Estimates, from a fitted model

Columns: ML-estimated atomic volume [Å³/atom]; ML-estimated highest Γ-point phonon frequency [meV]; ML-estimated modulus of compression [gigapascals]; ML-estimated formation enthalpy [eV atom⁻¹]
Na2Be2Si6O15 is 11.83 154 71 -3.05
terbium osmium oxide Tb4Os6O19 is 12.08 86.6 180 -2.10
ZrOCl is 18.05 75.0 41 -2.83
silver niobium fluoride Ag2NbF6 is 14.38 79.1 38 -2.38
Li2SeWO6 is 12.17 122 46 -1.91
H9RhBr3N3 is 12.60 347 18 -0.46
strontium praseodymium cobalt oxide SrPrCo2O6 is 11.12 79.6 150 -2.26
Eu5Sn2P6 is 25.8 37.7 51 -1.08